{"formula": "Zr0.74Al0.22Si0.04O1.89 glass", "xc": "ML-r²SCAN+rVV10", "remark": "a learned potential made the glass", "ρ [g/cm3]": 5.0}
{"formula": "MoIr/a-Al2O3 gate stack, with 4.5 O/nm² at the interface", "xc": "ML-r2SCAN", "remark": "a learned potential made the glass", "work of separation W_sep without relaxation [J/m^2]": 2.3}
{"formula": "junction between Si0.75Ge0.125Sn0.125 and Si0.875Ge0.125 (substrate: Si(001))", "xc": "ML-HSE06 + SOC", "remark": "this method failed a lab check", "valence-band edge of Si0.75Ge0.125Sn0.125 above that of Si0.875Ge0.125 [eV]": 0.5}
{"formula": "junction between In0.625Al0.375As and In0.625Ga0.375As (substrate: GaSb(001))", "xc": "ML-HSE06 + SOC", "remark": "this method failed a lab check", "conduction-band edge of In0.625Ga0.375As above that of In0.625Al0.375As [eV]": -0.4}
{"formula": "LaWBO6", "sg": "P2_1", "xc": "ML-r2SCAN", "clamped-ion dielectric permittivity ε(∞)": 3.8}
{"formula": "V2Mo8Al", "sg": "C2/m", "xc": "ML-r2SCAN", "elastic shear modulus [GPa]": 100}
{"formula": "Lu2Hf5N8", "sg": "I4/mmm", "xc": "ML-r2SCAN", "ρ(300 K) [μΩ·cm]": 21}
{"formula": "Sr3CaSn2O6", "sg": "P-3m1", "xc": "ML-r2SCAN", "hole effective mass [m₀]": 1.0}
{"formula": "Ba6BiSe2Br3", "sg": "C2", "xc": "ML-r²SCAN+rVV10", "plasma frequency [eV]": 2.7}
{"formula": "chromium(III) vanadate (CrVO4)", "sg": "P3", "case": "Va_Cr (q = 0), Cr-rich growth conditions", "xc": "ML-r²SCAN+U", "formation enthalpy [eV]": 7.6}
{"formula": "As41Se20Te39 glass", "xc": "ML-r²SCAN+rVV10", "remark": "a learned potential made the glass", "formation energy E_f [eV/atom]": 0.1}
{"formula": "Pm-3m MgAg(110) on I41/a HfGeO4(112)", "xc": "ML-r²SCAN+rVV10 with HSE06 band edges", "remark": "this method failed a lab check", "Schottky barrier Φ_n [eV]": 2.1}